Rough figures, taken from calculations and perturbed at random

Calculations on the Sc_Hf-Sr_Hf pair in Hf0.5Zr0.5O2 in hafnia's polar orthorhombic form, with Hf and Zr in alternate (001) planes with approximate HSE06 yield a binding energy (positive if they attract) (Fermi level at the conduction band's bottom) of -0.09 eV.
With approximate HSE06, we obtain for a nearest-neighbor pair of interstitial hydrogen and a missing carbon atom in 3C-SiC [F-43m] a (+1/0) level measured from the valence band maximum of 1.85 eV.
Calculations on substitutional Mg on the Hf site directly beside the Ca-on-Hf substitution in baddeleyite-type HfO2 with approximate HSE06 (remark: the host may rearrange around Ca_Hf–Mg_Hf(0); the host may rearrange around Ca_Hf(0)) yield a neutral binding energy of 1.12 eV.
With approximate HSE06, we obtain for substitutional Hf on the Al site and substitutional Cl on the O site on neighbouring sites in α-Al2O3 (remark: Cl_O–Hf_Al(0) has rearranged away from the named sites; the host may rearrange around Cl_O–Hf_Al(0)) a thermodynamic +1/0 level above the valence band of 6.55 eV.
Calculations on substitutional Li on the Ga site paired with substitutional Be on the Ga site at nearest-neighbour distance in wurtzite GaN with approximate HSE06 (remark: the host may rearrange around Be_Ga–Li_Ga(+1)) yield a binding energy of the pair in charge state +1 of 1.41 eV.
Calculations on a complex of Hf substituting for Si and interstitial Na in alpha-quartz SiO2 [P3221] with approximate HSE06 (remark: the host may rearrange around Hf_Si–Na_i(-1)) yield a transition level above valence band (+1/-1) of 6.32 eV.